Formula & Symmetry & Functional & Bulk elastic modulus [GPa] \\
\hline
V4BeC2 & Cmcm & ML-r²SCAN & 237 \\
LaZnGaSi2 & I4mm & ML-r²SCAN & 81 \\
Na6U3PdPtSe11 & C2/m & ML-r²SCAN & 38.9 \\
ordered MgBe3Te0.75Se2.25S & Pm & ML-r2SCAN+rVV10 & 69 \\
Nd2(CN2)3 & C2/m & ML-r2SCAN+rVV10 & 99 \\
Sc4Pd2CuZn & R-3m & ML-r²SCAN & 105 \\
Y4GeSe2S & Pm-3m & ML-r²SCAN & 81 \\
Ba2ZrTaS6 & R-3m & ML-r²SCAN & 64 \\